ML estimates for real and hypothetical materials (not calculations)

[ML-r2SCAN+rVV10] a-La2O3-HfO2-TeO2 (molar ratio 22:42.7:35.4) (remark: a learned potential made the glass): density ρ = 6.80 g/cm^3
[ML-r2SCAN+rVV10] a-Ge47Te38Se15 (remark: a learned potential made the glass): density ρ = 5.31 g/cm^3
[ML-r2SCAN+rVV10] amorphous Hf50Mg33Al17 oxide (remark: a learned potential made the glass): density ρ = 6.95 g/cm^3
[ML-r2SCAN+rVV10] amorphous In15Ge33Te52 (remark: a learned potential made the glass): density ρ = 5.65 g/cm^3
[ML-r2SCAN+rVV10] a-Ga2O3-SnO2 (molar ratio 39.9:60.1) (remark: a learned potential made the glass): density ρ = 5.98 g/cm^3
[ML-r²SCAN] amorphous Fe78Si13Ni9 alloy (remark: a learned potential made the glass): density ρ = 7.34 g/cm^3
[ML-r2SCAN+rVV10] amorphous Ti82Si11Al7 oxide (remark: a learned potential made the glass): density ρ = 3.66 g/cm^3
[ML-r²SCAN] amorphous Cu57B16Zn22Ba5 (remark: a learned potential made the glass): density ρ = 7.32 g/cm^3
[ML-r2SCAN+rVV10] a-Hf36Si35S29 (remark: a learned potential made the glass): density ρ = 7.91 g/cm^3
[ML-r2SCAN+rVV10] a-Te41Se32In14Ag13 (remark: a learned potential made the glass): density ρ = 6.01 g/cm^3
[ML-r2SCAN+rVV10] a-S43Hf37Ge20 (remark: a learned potential made the glass): density ρ = 8.34 g/cm^3
[ML-r²SCAN] amorphous Hf70Co14Ta8W8 (remark: a learned potential made the glass): density ρ = 14.00 g/cm^3